Machine-learning estimates for known or invented materials (not calculations)

amorphous As54Al35Mg11 oxynitride with 18% N | ML-r²SCAN (remark: a learned potential made the glass) | energy of formation: -2.1 eV atom⁻¹
amorphous In75Ge10W10Si5 oxide | ML-r²SCAN (remark: a learned potential made the glass) | static dielectric constant: 15
amorphous As14Si11Sb4Se71 | ML-r²SCAN (remark: a learned potential made the glass) | static dielectric constant: 9
Sn78Hf9Ga8As5 glass (at.%) | ML-r2SCAN+rVV10 (remark: a learned potential made the glass) | density (d): 6.8 g/cm^3
Li2NiGa3 (P-3m1) | ML-r²SCAN | estimated VBM–CBM gap: 0.0 eV
Mo (100)/1L TiS3 contact | ML-r2SCAN+rVV10 | rigid work of separation: 6.0 J/m^2
BaPd5Ge2 (Immm) | ML-r²SCAN | heat of formation: -0.6 eV atom⁻¹
Ba8Nb5VMo4Pd6 (P4/mmm) | ML-r²SCAN | compression modulus: 40 GPa